Compound	Symmetry	System	Theory	Remark	Ionization energy [eV]
monoclinic BaPtO2	C2/m, monoclinic	(110) surface	ML-r2SCAN	-	2.13
rhombohedral NdLi3Te3	R-3, rhombohedral	(01-12) surface	ML-r2SCAN	4f levels left out	5.13
Li2In3SbO8	R-3m	(10-17) surface	ML-r2SCAN	-	5.98
rhombohedral DyAg3Te3	R-3, rhombohedral	(2-1-13) surface	ML-r2SCAN+rVV10	4f levels left out	5.17
monoclinic K3YTe3	C2/m, monoclinic	(11-1) surface	ML-r2SCAN	-	4.21
orthorhombic Cu2CdSiSe4	Pnma, orthorhombic	(100) surface	ML-r2SCAN+rVV10	-	5.06
monoclinic Cd2Pd3O8	C2/m, monoclinic	(101) surface	ML-r2SCAN	-	6.14
monoclinic MgInF5	C2/c, monoclinic	(10-2) surface	ML-r2SCAN	-	9.16
trigonal magnesium antimonide	-	(0001) surface	ML-r2SCAN	-	3.92
orthorhombic LiPbAlO4	Imma, orthorhombic	(110) surface	ML-r2SCAN	-	6.36
monoclinic Be3Si2O7	P21, monoclinic	(001) surface	ML-r2SCAN	-	7.89
Co2FeV3O6	C2/m	(100) surface	ML-r2SCAN+U	-	3.43
orthorhombic Cs6Te2Se	Immm, orthorhombic	(114) surface	ML-r2SCAN+rVV10	-	2.86
rhombohedral ordered CdTe0.8Se0.2	R3m, rhombohedral	(11-20) surface	ML-r2SCAN+rVV10	-	5.62
orthorhombic barium monoaluminate (BaAl2O4)	Cmcm, orthorhombic	(150) surface	ML-r2SCAN	-	4.93
tetragonal KDy2AgO4	I-42m, tetragonal	(001) surface	ML-r2SCAN	4f levels left out	3.24
CdZn3S4	Pmn21	(010) surface	ML-r2SCAN	-	6.27
Ti2CO2	P213	(210) surface	ML-r2SCAN	-	5.23
Na2ClF3	P213	(110) surface	ML-r2SCAN	-	6.88
trigonal NaAgSnF6	P-31c, trigonal	(10-10) surface	ML-r2SCAN+rVV10	-	6.43
monoclinic Ba2ScWO6	C2/m, monoclinic	(001) surface	ML-r2SCAN+U	-	2.34
monoclinic K2In2P2O	C2/m, monoclinic	(001) surface	ML-r2SCAN+rVV10	-	3.54
triclinic Y3ScGa10Rh2O24	P-1, triclinic	(100) surface	ML-r2SCAN	-	5.21
monoclinic MgBeSe2	P21, monoclinic	(011) surface	ML-r2SCAN+rVV10	-	6.38